Surrogate-model predictions

Within ML-predicted HSE06, the Mn–Zn complex (Mn(i)–Zn(Ga)) in wurtzite gallium nitride (remark: shallow levels aren't counted) is found to have a charge-state transition level (+1/+2) referenced to the VBM of 1.29 eV.

Migration of the Cr interstitial in diamond-cubic silicon (+1 charge state) was studied in ML-predicted HSE06, where its migration barrier equals 0.75 eV.

Within ML-HSE06, the Na–Ag complex (Na(i)–Ag(Al)) in sapphire (alumina) is found to have a pairing energy (Ag(Al) (q = +1) + Na(i) (q = +1) -> (Ag(Al)–Na(i)) (q = +2), positive if bound) of 0.09 eV.

Within surrogate HSE06, Si on Al's site next to interstitial Mn in zinc-blende AlAs (F-43m) (remark: shallow levels aren't counted) is found to have a charge-state transition level (+1/+2) referenced to the VBM of 1.05 eV.

Within ML-HSE06, the N–Ga complex (N(i)–Ga(P)) in zinc-blende indium phosphide (F-43m, no. 216) is found to have a pairing energy (Ga(P) (q = +1) + N(i) (q = 0) -> (Ga(P)–N(i)) (q = +1), positive if bound) of 1.17 eV.

The Ge–Ca complex (GeW–CaW) in 2H-tungsten diselenide (P6_3/mmc, no. 194) was studied in surrogate HSE06, where its pairing energy (Ca(W) (q = 0) + Ge(W) (q = 0) -> (Ca(W)–Ge(W)) (q = 0), positive if bound) equals 0.66 eV.

Within ML-predicted HSE06, the Mn–In complex (MnZn–InZn) in wurtzite zinc oxide (P6_3mc, no. 186) (remark: shallow levels aren't counted) is found to have a charge-state transition level (+1/+2) under the CBM of 2.06 eV.

The Nb–B complex (NbHf–BHf) in monoclinic hafnium oxide was studied in estimated HSE06, where its pairing energy (neutral pair from neutral constituents, positive if bound) equals 3.34 eV.

The Te–Na complex (TeS–NaZn) in sphalerite (zinc sulfide) was studied in ML-predicted HSE06 (remark: shallow levels aren't counted), where its charge-state transition level (+1/+2) referenced to the VBM equals 0.16 eV.

The Mo–Li complex (MoIn–LiGa) in CuAu-I ordered InGaAs2 (P-4m2, no. 115) (modeled as an ordered alloy) was studied in ML-estimated HSE06 (remark: shallow levels aren't counted), where its charge-state transition level (-1/0) referenced to the VBM equals 0.07 eV.

S migration by the interstitial mechanism in Y2O3 (Ia-3) (bixbyite, charge -2) was studied in ML-r2SCAN, where its migration barrier equals 1.7 eV.

Within ML-estimated r2SCAN, Ca migration by the vacancy mechanism in Ta (Im-3m) (bcc, on Ta's site, paired with a vacancy of Ta) is found to have a migration barrier of 1.02 eV.

The Cr–Mo complex (Cr(i)–Mo(Ga)) in zinc-blende gallium arsenide (F-43m, no. 216) was studied in surrogate HSE06, where its pairing energy (Mo(Ga) (q = 0) + Cr(i) (q = +1) -> (Mo(Ga)–Cr(i)) (q = +1), positive if bound) equals 0.72 eV.

Be on In's site next to In on O's site in bixbyite In2O3 (Ia-3) was studied in ML-predicted HSE06 (remark: shallow levels aren't counted), where its charge-state transition level (0/+2) referenced to the VBM equals 2.45 eV.

Within ML-predicted HSE06, Cl on N's site next to Li on B's site in h-BN (P63/mmc) is found to have a pairing energy (Cl(N) (q = +2) + Li(B) (q = -1) -> (Cl(N)–Li(B)) (q = +1), positive if bound) of 4.42 eV.

Within estimated HSE06, the Co–Cd complex (Co(i)–Cd(La)) in rhombohedral lanthanum aluminate is found to have a pairing energy (Cd(La) (q = -1) + Co(i) (q = +1) -> (Cd(La)–Co(i)) (q = 0), positive if bound) of 0.74 eV.

The I–Ba complex (IN–BaAl) in wurtzite aluminum nitride was studied in surrogate HSE06, where its pairing energy (Ba(Al) (q = +1) + I(N) (q = +2) -> (Ba(Al)–I(N)) (q = +3), positive if bound) equals 0.3 eV.

The F–B complex (F(i)–B(C)) in 3C-silicon carbide was studied in ML-predicted HSE06 (remark: shallow levels aren't counted), where its charge-state transition level (-1/0) referenced to the VBM equals 1.94 eV.

Within surrogate r2SCAN, migration of the Br interstitial in zinc-blende gallium antimonide (+1 charge state) is found to have a migration barrier of 0.95 eV.

Within ML-HSE06, the Y–Fe complex (YSi–FeSi) in beta-silicon nitride (remark: shallow levels aren't counted) is found to have a charge-state transition level (-2/-1) under the CBM of 3.75 eV.

Migration of the Sb interstitial in bulk 2H-molybdenum disulfide (-1 charge state) was studied in estimated r2SCAN, where its migration barrier equals 1.03 eV.

Within surrogate HSE06, the vacancy–Ta complex (VB–TaB) in cubic boron arsenide (F-43m, no. 216) (remark: shallow levels aren't counted) is found to have a charge-state transition level (0/+1) referenced to the VBM of 0.38 eV.

The Mn–Li complex (Mn(i)–Li(C)) in carbon (C) (Fd-3m, no. 227) was studied in ML-predicted HSE06, where its pairing energy (Li(C) (q = -1) + Mn(i) (q = +1) -> (Li(C)–Mn(i)) (q = 0), positive if bound) equals 5.85 eV.

The Cd–Ba complex (CdZr–BaHf) in HZO (HfZrO4) (Pc, no. 7) (modeled as an ordered alloy) was studied in ML-HSE06, where its pairing energy (Ba(Hf) (q = 0) + Cd(Zr) (q = -2) -> (Ba(Hf)–Cd(Zr)) (q = -2), positive if bound) equals 0.91 eV.

Migration of the Cr interstitial in rhombohedral yttrium oxyfluoride (neutral) was studied in estimated r2SCAN, where its migration barrier equals 1.88 eV.

Within estimated HSE06, the Fe–Ti complex (Fe(i)–Ti(W)) in tungstenite (tungsten disulfide) (P6_3/mmc, no. 194) is found to have a pairing energy (n-type limit, E_F = E_c, positive if bound) of 0.98 eV.

Within ML-predicted HSE06, Zr-vacancy-assisted migration of Zr-site Ca in monoclinic zirconia (-6 charge state) is found to have a migration barrier of 2.57 eV.

The Sn–Hf complex (SnSr–HfTi) in tetragonal strontium titanate (I4/mcm, no. 140) was studied in ML-estimated HSE06 (remark: shallow levels aren't counted), where its charge-state transition level (0/+2) referenced to the VBM equals 2.62 eV.

Within estimated HSE06, the Cl–Si complex (Cl(i)–Si(Ce)) in ceria (CeO2) is found to have a pairing energy (Si(Ce) (q = +1) + Cl(i) (q = +2) -> (Si(Ce)–Cl(i)) (q = +3), positive if bound) of 1.12 eV.

Vanadium in an interstitial position neighboring a Mn-for-Si substitution in hafnium silicate (HfSiO4) (I4_1/amd, no. 141) was studied in surrogate HSE06 (remark: shallow levels aren't counted), where its charge-state transition level (+1/+2) referenced to the VBM equals 2.33 eV.

Within ML-estimated r2SCAN, P migration by the vacancy mechanism in TiO2 (P42/mnm) (rutile, on O's site, paired with a vacancy of O, charge +1) is found to have a migration barrier of 1.69 eV.

Within ML-predicted HSE06, the C–Al complex (C(i)–Al(Ga)) in zinc-blende gallium phosphide (F-43m, no. 216) is found to have a pairing energy (E_F = E_v + E_g/2, positive if bound) of 0.37 eV.